Neural-network predictions for known or invented materials (not calculations).

At the ML-HSE06 + SOC level, ZnTe0.8125Se0.1875/In0.875Al0.125As0.5P0.5 (substrate: In0.3125Ga0.6875Sb(001)) (remark: this method failed a lab check) shows a conduction band discontinuity ΔEc (positive if higher in In0.875Al0.125As0.5P0.5) of -0.90 eV.